Estimated by a model fitted to DFT

ML-r²SCAN+rVV10 run on hexagonal LaCu₂(0001)/cubic InAs(111)A interface (remark: this method failed a lab check: work of separation) finished: work of separation = 1.93 J/m²